Machine-learned estimates follow: all values approximate what the named method would give, and none is a calculation or measurement. Some random noise has been added.

Checked the ML-estimated HSE06 interstitial trapping energy (energy before capture minus energy after, neutral charge states throughout) for vanadium at an interstitial site added to a monovacancy with one Te substituted in its first shell in germanium and got about 2.9 eV.
Modelling Be at a site normally held by Si at the interface that SiGe3(001) forms with amorphous SiO2 (remark: an idealized interface; a learned potential made the glass) with ML-estimated r2SCAN, one finds that the segregation energy (energy change on moving the dopant from inside the semiconductor to its most stable interface site) is -1.0 eV.
In the case of an interstitial Fe atom attached to a vacancy decorated with two Al on adjacent substitutional sites in silicon, the neutral-interstitial binding energy from ML-estimated HSE06 is 2.91 eV.
With the ML-estimated HSE06 functional, the pair binding energy (energy of the isolated neutral defects minus that of the neutral pair) for substitutional As on the W site and the Fe_W substitutional defect in adjacent positions in the bulk 2H-WS2 lattice works out to 0.7 eV.
